Properties predicted by machine learning:

With ML-r2SCAN+rVV10 with HSE06 band edges, we obtain for 1L ZrNCl in contact with ZrSiS (remark: this method failed a lab check) a Schottky barrier to the conduction band of 0.3 eV.
With ML-r2SCAN+rVV10 with HSE06 band edges, we obtain for 1L BiOI in contact with Ti(10-11) (remark: this method failed a lab check) a Schottky barrier to the conduction band of -0.7 eV.
With ML-r2SCAN+rVV10 with HSE06 band edges, we obtain for monolayer SnS on AuIn2(111) (remark: this method failed a lab check) a Schottky barrier to the conduction band of 0.8 eV.
Calculations on 1L WSSe (S side down) in contact with Nb2CS2 with ML-r2SCAN+rVV10 with HSE06 band edges (remark: this method failed a lab check) yield a Schottky barrier to the conduction band of 1.5 eV.
Calculations on 1L HfS2 in contact with CoSi2(111) with ML-r2SCAN+rVV10 with HSE06 band edges (remark: this method failed a lab check) yield a Schottky barrier to the conduction band of 0.4 eV.
With ML-r2SCAN+rVV10 with HSE06 band edges, we obtain for 1L ZrS3 in contact with Ag(110) (remark: this method failed a lab check) a Schottky barrier to the conduction band of 0.1 eV.
Calculations on monolayer ZrSe2 on Fe(110) with ML-r2SCAN+rVV10 with HSE06 band edges (remark: this method failed a lab check) yield a Schottky barrier to the conduction band of 0.3 eV.
Calculations on 1L WSe2 in contact with NbS2 with ML-r2SCAN+rVV10 with HSE06 band edges (remark: this method failed a lab check) yield a Schottky barrier to the conduction band of 1.9 eV.
Calculations on 1L HfSe2 in contact with TaN(100) with ML-r2SCAN+rVV10 with HSE06 band edges (remark: this method failed a lab check) yield a Schottky barrier to the conduction band of 0.2 eV.
With ML-r2SCAN+rVV10 with HSE06 band edges, we obtain for 1L MoSSe (Se side down) in contact with CoSi2(111) (remark: this method failed a lab check) a Schottky barrier to the conduction band of 1.4 eV.
Calculations on 1L WSSe (S side down) in contact with Ru(0001) with ML-r2SCAN+rVV10 with HSE06 band edges (remark: this method failed a lab check) yield a Schottky barrier to the conduction band of 0.7 eV.
With ML-r2SCAN+rVV10 with HSE06 band edges, we obtain for 1L MoSi2N4 in contact with Pt(111) (remark: this method failed a lab check) a Schottky barrier to the conduction band of 1.4 eV.
Calculations on monolayer WSSe (S side down) on Sb(0001) with ML-r2SCAN+rVV10 with HSE06 band edges (remark: this method failed a lab check) yield a Schottky barrier to the conduction band of 0.3 eV.
With ML-r2SCAN+rVV10 with HSE06 band edges, we obtain for monolayer PdSe2 on Rh(111) (remark: this method failed a lab check) a Schottky barrier to the conduction band of 1.0 eV.
Calculations on 1L WSi2N4 in contact with NiTe2 with ML-r2SCAN+rVV10 with HSE06 band edges (remark: this method failed a lab check) yield a Schottky barrier to the conduction band of 1.6 eV.
Calculations on 1L Sb2Te3 in contact with TaC(100) with ML-r2SCAN+rVV10 with HSE06 band edges (remark: this method failed a lab check) yield a Schottky barrier to the conduction band of -0.4 eV.